Note: every value here is a machine-learned estimate of the named method's result; none was calculated or measured. Some random noise has been added.

As for the Ta_i defect placed at the Mo3Ga-on-Si(111) interface (remark: an idealized interface), the interfacial segregation energy with surrogate r2SCAN comes out at about -2.6 eV.
Using surrogate r2SCAN, we find that the segregation energy for an interstitial Nb atom at the Pd/SiGe(110) interface (remark: an idealized interface) is about -2.0 eV.
Checked the surrogate r2SCAN segregation energy (final minus initial energy as the dopant leaves the semiconductor interior for the best interface site) for the Cu interstitial at the interface that Si(111) forms with Sn (remark: an idealized interface) and got -1.3 eV.
Surrogate r2SCAN predicts the interface segregation energy for substitutional B where TiNi2Ga meets Si(111) (remark: an idealized interface) to be -0.1 eV.
Note that the surrogate r2SCAN interface segregation energy (lowest-energy interface site minus semiconductor bulk site) for substitutional Zn on the Si site at the interface between TiPt3 (relaxed from COD 1539263) and Si(110) (remark: an idealized interface) is about -1.7 eV.
Surrogate r2SCAN puts the interfacial dopant segregation energy for Zn occupying one Si site placed at the RhSb-on-Si(001) interface (remark: an idealized interface) at -1.9 eV.
For one B atom in an interstitial position placed at the Yb (fcc)-on-Si(110) interface (remark: an idealized interface), the segregation energy per dopant atom expected from surrogate r2SCAN is -3.24 eV.
We report the surrogate r2SCAN solute segregation energy (energy with the dopant at its preferred interface site less that with it in the semiconductor) for the Ag_i defect located at the SiGe3(001)/amorphous Y0.9Hf0.1O1.55 boundary (remark: an idealized interface; a learned potential made the glass) as -1.7 eV.
Here the interfacial segregation energy for C on the Ge sublattice at the TaPd2/Ge(110) interface (remark: an idealized interface) is given by surrogate r2SCAN as about -0.2 eV.
Based on surrogate r2SCAN, the segregation energy per dopant atom for an extra Ta atom between lattice sites at the interface of PdGe on Ge(111) (remark: an idealized interface) is estimated at -2.6 eV.
Turning to a substitutional Bi atom placed at the TiAl-on-SiGe(110) interface (remark: an idealized interface), the surrogate r2SCAN dopant segregation energy (positive if the dopant prefers the semiconductor interior to every interface site) amounts to -1.3 eV.
Surrogate r2SCAN predicts the segregation energy for the Ga-on-Si substitution at the interface between amorphous ScTaO4 and Si(001) (remark: an idealized interface; a learned potential made the glass) to be about 0.0 eV.
Using surrogate r2SCAN, we find that the segregation energy (dopant energy at the best interface site minus that inside the semiconductor) for the Hf interstitial at the plane of contact between Sn (white tin) and Ge(111) (remark: an idealized interface) is -2.9 eV.
